Surrogate-model predictions

Compound & System & Theory & Result \\
\hline
monoclinic HfO2 & S_O-Ni_i complex & estimated HSE06 & binding energy of the +2 complex 0.68 eV \\
4H-SiC & single Ge atom replacing Si and the H_i defect on neighbouring sites & surrogate HSE06 & binding energy (positive if they attract) (Ge_Si(0) + H_i(+1) → Ge_Si–H_i(+1)) 0.14 eV \\